hexagonal CrGe$_{3}$Nd in P6$_{3}$/mmc was studied in ML-r²SCAN, where its absorptive part ε$_{2}$ of the complex permittivity for 633 nm light equals 27.1. orthorhombic Cu$_{5}$GaPt$_{6}$ in Cmmm was studied in ML-r²SCAN, where its absorptive part ε$_{2}$ of the complex permittivity for 633 nm light equals 17.9. tetragonal CoPt$_{4}$Zn$_{3}$ in I4/mmm was studied in ML-r²SCAN, where its absorptive part ε$_{2}$ of the complex permittivity for 633 nm light equals 22.3. La2RhAuC in P4/mmm was studied in ML-r²SCAN, where its absorptive part ε$_{2}$ of the complex permittivity for 633 nm light equals 16.3.